Formula, Symmetry, System, Method, Remark, Result
Na5WSbSe8, #43, -, ML-r2SCAN+rVV10, without LO-TO splitting, highest zone-center phonon 313 cm-1
film of HfIr on a-Al2O3, -, -, ML-DFT (r2SCAN), a learned potential made the glass; this method failed a lab check, effective work function 4.0 eV
amorphous Ti60Y32Si8 oxide, -, -, ML-r2SCAN+rVV10, a learned potential made the glass, density 4.3 g/cm³
Mg5FeGa4, #123, -, ML-DFT (r2SCAN), -, formation energy 0.0 eV/atom
Ca2Zr2O5Cl2, #139, "(110) slab, from the bulk band edges", ML-hybrid DFT (HSE06), -, ionization potential 7.4 eV
Bi0.5Y0.5ScO3/barium zirconate heterojunction on K0.5Ag0.5Ta0.25Nb0.75O3(001), -, -, an ML model of a dielectric-dependent hybrid+SOC, this method failed a lab check, hole barrier from the first layer into the second 1.3 eV
orthorhombic Rb2PtS2(011) covered by hexagonal PtSn(10-11), -, -, ML-r2SCAN+rVV10 with HSE06 band edges, this method failed a lab check, electron barrier 1.1 eV
Be2FeBi6Te5Se10, I-4m2, -, ML-r2SCAN+rVV10, -, estimated band gap 0.2 eV
"(Gd,B)O_x-inserted amorphous SiO2/HfO2 (inserted cations: 75% Gd, 25% B)", -, -, ML-DFT (r2SCAN), a learned potential made the glass; this method failed a lab check; the HfO2 is largely crystalline, threshold shift -0.36 V
NaBeN, #129, Be on the Na site, ML-hybrid DFT (HSE06), further charges may be stable, transition level above valence band (0/-1) 3.2 eV
In0.0625Ga0.9375As0.625Sb0.375/MgSe0.1875S0.8125 heterojunction on Ge(110), -, -, ML-HSE06+SOC, this method failed a lab check, hole barrier from the first layer into the second 2.5 eV
C, P63/mmc, dilute La solute, ML-r2SCAN+rVV10, -, heat of solution from its element 6.9 eV
Al2Se2S, #65, -, ML-r2SCAN and r2SCAN+rVV10, -, electronic permittivity 5.7
"a-SiYTaOxNy (Si:Y:Ta = 44:38:18, O:N = 60:40)", -, -, an ML model of a learned potential, -, density 5.0 g/cm³
NaInSb4, #62, -, ML-r2SCAN+rVV10, -, mean lattice thermal conductivity with one isotope of each element at 300 K by the Boltzmann equation in r2SCAN 0.7 W/(m K)
Sc2Be2GaAgSe7, #2, -, ML-DFT (r2SCAN), -, mean lattice thermal conductivity with one isotope of each element at 300 K by the Boltzmann equation in r2SCAN 1.3 W/(m K)